# Estimates from a network trained on simulations for known or invented materials (not first-principles results)

With ML-HSE06, we obtain for BaNi3Sn2 [P63/mmc] a predicted band gap of 0.00 eV.

Calculations on InAs3O9 [#63] with ML-HSE06 yield a predicted band gap of 2.85 eV.

With ML-HSE06, we obtain for Li7N2At [R3m] a predicted band gap of 2.52 eV.

Calculations on OsSbP [#10] with ML-HSE06 yield a predicted band gap of 0.69 eV.

With ML-HSE06, we obtain for Mn8O13H3 [Pm] a predicted band gap of 1.90 eV.

Calculations on Hg3TeS2 [#9] with ML-HSE06 yield a predicted band gap of 0.12 eV.

With ML-HSE06, we obtain for Ba4TiAs4 [#218] a predicted band gap of 1.65 eV.

With ML-HSE06, we obtain for Ni3(NbO3)3·H2O [#2] a predicted band gap of 1.93 eV.

Calculations on Tl2Ti2F5·10H2O [C2] with ML-HSE06 yield a predicted band gap of 3.06 eV.

Calculations on Rb2NbBr5Cl [I4mm] with ML-HSE06 yield a predicted band gap of 1.50 eV.

With ML-HSE06, we obtain for SbMn6I12 [#148] a predicted band gap of 2.53 eV.

Calculations on K5Mg3Mn2Nb3F24 [Pnnm] with ML-HSE06 yield a predicted band gap of 2.43 eV.

With ML-HSE06, we obtain for GaNbWO6 [#60] a predicted band gap of 1.47 eV.

With ML-HSE06, we obtain for KNaIn2Te2S2 [P21] a predicted band gap of 2.49 eV.

With an ML model of an optimally tuned hybrid with spin-orbit coupling, we obtain for Ba5Sr6HfTiO17 [#1] a predicted band gap of 5.03 eV.

Calculations on B51O [R3] with ML-HSE06 yield a predicted band gap of 0.04 eV.